{"compound": "(0 0 1) monoclinic CaScNCl2 surface", "space_group": "P2_1/m", "method": "ML-r²SCAN", "ionization potential [eV]": 6.4}
{"compound": "(0 0 1) triclinic KTaSc2(BO3)4 surface", "space_group": "P-1", "method": "ML-r²SCAN", "ionization potential [eV]": 5.7}
{"compound": "(2 1 0) monoclinic KLaSiO4 surface", "space_group": "P2_1/c", "method": "ML-r²SCAN", "ionization potential [eV]": 5.3}
{"compound": "(10-10) hexagonal Sr3BeO4 surface", "space_group": "P6_3mc", "method": "ML-r²SCAN", "ionization potential [eV]": 3.5}
{"compound": "(1 0 0) orthorhombic BeFeO2 surface", "space_group": "Pbca", "method": "ML-r²SCAN", "ionization potential [eV]": 3.5}
{"compound": "(1 1 1) tetragonal SiSn8P12W2O54 surface", "space_group": "P4_222", "method": "ML-r²SCAN", "ionization potential [eV]": 7.2}
{"compound": "Rb3TiOF5", "space_group": "I4mm", "system": "(101) surface", "method": "ML-r²SCAN", "ionization potential [eV]": 5.5}
{"compound": "Ba2ReO4", "space_group": "P4/n", "system": "(001) surface", "method": "ML-r²SCAN", "ionization potential [eV]": 2.0}
{"compound": "EuTi2O5", "space_group": "Pmmn", "system": "(001) surface", "method": "ML-r²SCAN", "ionization potential [eV]": 2.2}
{"compound": "(1 0 0) monoclinic Ba4SbBr5 surface", "space_group": "C2/m", "method": "ML-r²SCAN", "ionization potential [eV]": 3.8}
{"compound": "(3 2 -1) monoclinic Pb2Mn3O8 surface", "space_group": "C2/m", "method": "ML-r2SCAN+U", "ionization potential [eV]": 5.5}
{"compound": "TiGeO3", "space_group": "R-3", "system": "(0001) surface", "method": "ML-r2SCAN+U+rVV10", "ionization potential [eV]": 5.7}
{"compound": "SiB2O5", "space_group": "Cmc21", "system": "(010) surface", "method": "ML-r²SCAN", "ionization potential [eV]": 8.5}
{"compound": "SrIrO4", "space_group": "Pbcn", "system": "(011) surface", "method": "ML-r²SCAN", "ionization potential [eV]": 5.4}
{"compound": "(0 1 0) orthorhombic Ba2MgP2 surface", "space_group": "Ibam", "method": "ML-r2SCAN+rVV10", "ionization potential [eV]": 2.7}
{"compound": "(0 1 1) triclinic V2ClO4F surface", "space_group": "P1", "method": "ML-r2SCAN+rVV10", "ionization potential [eV]": 8.6}